Learned estimates of DFT results for known or invented materials

Hg0.0625Zn0.75Cd0.1875Se/GaP on a (001) In0.75Ga0.25P substrate | ML-HSE06 + SOC (remark: this method failed a lab check) | valence band offset Ev(Hg0.0625Zn0.75Cd0.1875Se) − Ev(GaP) -0.55 eV
In0.375Al0.625As/GaAs on InP(001) | ML-HSE06 + SOC (remark: this method failed a lab check) | valence band offset Ev(In0.375Al0.625As) − Ev(GaAs) -0.47 eV
In0.5625Ga0.4375As/GaAs0.875Sb0.125 on a (001) InP substrate | ML-HSE06 + SOC (remark: this method failed a lab check) | valence band offset Ev(In0.5625Ga0.4375As) − Ev(GaAs0.875Sb0.125) -0.24 eV
Si0.15625Ge0.84375/In0.6875Ga0.3125As on a (001) InP substrate | ML-HSE06 + SOC (remark: this method failed a lab check) | valence band offset Ev(Si0.15625Ge0.84375) − Ev(In0.6875Ga0.3125As) 0.50 eV